# Approximate values from a learned model for possibly hypothetical materials

With ML-r²SCAN with HSE06 band edges, we obtain for O vacancy in KCrO2 (space group P63/mmc) (in the growth that favours it most) (remark: further charges may be stable) a defect formation energy at mid-gap of 2.05 eV.
Calculations on the (10-14) surface plane of rhombohedral CuO2Pr (space group R-3m) with ML-r2SCAN (remark: 4f levels left out) yield a valence band maximum below the vacuum level of 4.25 eV.
Calculations on the interface between Zr3Tl and alumina with ML-r2SCAN (remark: a learned potential made the glass) yield an unrelaxed interfacial separation energy per unit area of 1.81 J/m^2.
With ML-r²SCAN+rVV10, we obtain for lead(001)/beryllium oxide (10−10) (wurtzite type) (remark: this method failed a lab check) a work of interfacial separation per unit area of 0.33 J/m^2.
With ML-r²SCAN and r²SCAN+rVV10, we obtain for rhombohedral Gd2O5Te (space group R-3) a static relative permittivity of 13.7.
Calculations on the lithium oxide (111) [Fm-3m]/magnesium silicon nitride (100) [Pna2_1] interface with ML-r²SCAN+rVV10 (remark: this method failed a lab check) yield an interface separation energy of 1.57 J/m^2.
Calculations on NiZn on a cadmium selenide (0001) substrate with ML-r2SCAN yield an interface energy of 0.67 J/m^2.
With an ML model of a dielectric-dependent hybrid + SOC, we obtain for KNbO3/AgNbO3 on SrTiO3(001) (remark: this method failed a lab check) a conduction band step from KNbO3 to AgNbO3 of 0.08 eV.